{"compound": "amorphous Si84Ge14N2 oxide", "method": "ML-r2SCAN+rVV10", "remark": "a learned potential made the glass", "Young's modulus (Y) [GPa]": 66}